Surrogate-model predictions

Q: What does estimated HSE06 give for La on Hf's site next to interstitial F in monoclinic HfO2 (remark: shallow levels aren't counted)?
A: The transition level above valence band (0/-2) is 1.69 eV.

Task: estimate the ML-HSE06 result for one O atom in an interstitial position adjacent to substitutional Sc on the Si site in 4H-SiC.
Answer: pair binding energy at total charge -1 0.73 eV